a-Se-Te-In-Si (33 at.% Te, 15 at.% In and 8 at.% Si, balance Se)
functional: ML-DFT-r2SCAN
remark: a learned potential made the glass
static dielectric constant: 18.8

amorphous Y73Al27 oxynitride with 10% N
functional: ML-DFT-r2SCAN
remark: a learned potential made the glass
static dielectric constant: 16.7

amorphous gallium germanium oxide (Ga0.53Ge0.47O1.735)
functional: ML-DFT-r2SCAN
remark: a learned potential made the glass
static dielectric constant: 9.4

amorphous Ta56Ni44 oxide
functional: ML-DFT-r2SCAN
remark: a learned potential made the glass
static dielectric constant: 16.8